Ag2CdGeTe4(101) surface [#82]; ML-r2SCAN+rVV10; ionisation energy: 5.24 eV
amorphous SiO2/HfO2 with an oxide layer of 75% B and 25% Yb; ML-r2SCAN meta-GGA (remark: a learned potential made the glass; this method failed a lab check; the HfO2 is largely crystalline); threshold-voltage change (ΔVTH): -0.160 V
Zn2TeMoO8 [P-1], Li on Zn's site; ML-HSE06 hybrid DFT (remark: further charges may be stable); acceptor ionization energy (0/-1): 0.73 eV
OsRh [#123]; ML-PBEsol + SOC; intrinsic resistivity at 300 K: 7.3 μΩ·cm